These calculated values have been blurred a little, so none is exact

compound  case  functional  migration enthalpy (in all three dimensions) [eV]
BeO  Pd_i^+2, wurtzite  approximate r2SCAN  0.9
Au  Ga(Au) diffusing via V(Au), fcc  approximate r2SCAN  0.47